Properties predicted by machine learning for known or invented materials (not calculations):

orthorhombic CaNiPtAl5 in Imm2
functional: ML-DFT-r2SCAN
imaginary part of the interband dielectric function at 0.5 eV: 42.0

trigonal Y3Si2Ag4Sn3Mo in P3m1
functional: ML-DFT-r2SCAN
imaginary part of the interband dielectric function at 0.5 eV: 33.2

monoclinic YMg5Pd6 in P2/m
functional: ML-DFT-r2SCAN
imaginary part of the interband dielectric function at 0.5 eV: 98

tetragonal Sc2CoPd in P4/mmm
functional: ML-DFT-r2SCAN
imaginary part of the interband dielectric function at 0.5 eV: 22.5

orthorhombic LaHoMgGa in Cmmm
functional: ML-DFT-r2SCAN
imaginary part of the interband dielectric function at 0.5 eV: 35.3

hexagonal Ca2YHf6Zn9 in P6/mmm
functional: ML-DFT-r2SCAN
imaginary part of the interband dielectric function at 0.5 eV: 53

TbZnNi2Sn in R-3m
functional: ML-DFT-r2SCAN
imaginary part of the interband dielectric function at 0.5 eV: 72

rhombohedral CsLaNi2P2 in R-3m
functional: ML-DFT-r2SCAN
imaginary part of the interband dielectric function at 0.5 eV: 21.2